Machine-learning estimates, not calculations

ML-estimated HSE06 predicts that a defect pair of a N-for-O substitution and Cu at an interstitial site in α-quartz silicon(IV) oxide (space group P3_221) (remark: shallow levels aren't counted) has an ε(2+/1+) − E_v of 0.73 eV.
ML-estimated HSE06 gives a defect pair of a Nb-for-In substitution and a P-for-In substitution in CuAu-type GaInAs2 (ordered arrangement of the alloy atoms) (remark: shallow levels aren't counted) an E_c − ε(1+/0) of 0.1 eV.